Neural-network predictions for materials that may not exist (not calculations)

With ML-r2SCAN, we obtain for B7As8CO32 (No. 36) an isotropic average of the lattice thermal conductivity tensor at 300 K without isotopic disorder (phonon Boltzmann equation, r2SCAN meta-GGA) of 3.5 W m-1 K-1.
Calculations on amorphous 53.3SiO2–21.2Al2O3–25.5SrO (mol%) with ML-r2SCAN (remark: a learned potential made the glass) yield a formation energy of -3.11 eV/atom.
With ML-r2SCAN+rVV10, we obtain for two-layer Sr2CuO2Cl2 (remark: this method failed a lab check) a work of adhesion of 0.332 J/m².
With ML-r2SCAN, we obtain for a-Al2O3 covered by crystalline LaCr (remark: a learned potential made the glass) an unrelaxed work of adhesion of 3.20 J/m².